KLaIrPd [Pm-3m] / ML-r²SCAN / shear modulus G 18.6 GPa
Zr3Os3GeP2 [P-62m] / ML-PBEsol / shear modulus G 113 GPa
SrCaSn2 [Pmc21] / ML-r²SCAN / shear modulus G 24.2 GPa
ZnGa2SbAs2Ru4 [P1] / ML-r²SCAN / shear modulus G 80 GPa
La5Se5S2 [C2/m] / ML-PBEsol / shear modulus G 28.8 GPa
KVO2(OH)2 [Fdd2] / ML-r²SCAN / shear modulus G 12.0 GPa
Cu2Nb2O7 [Fd-3m] / ML-r²SCAN+rVV10 / shear modulus G 98 GPa
LiGe3AsTe5 [R3m] / ML-r²SCAN / shear modulus G 19.4 GPa
FeS2 [P63/mmc] / ML-r²SCAN+rVV10 / shear modulus G 102 GPa
CsGeSbTe3 [P3m1] / ML-r²SCAN+rVV10 / shear modulus G 18.3 GPa
LaIr2Co3 [Pmmn] / ML-r²SCAN / shear modulus G 45.0 GPa
Y2ScCrO6 [P2_1/c] / ML-r²SCAN+U / shear modulus G 97 GPa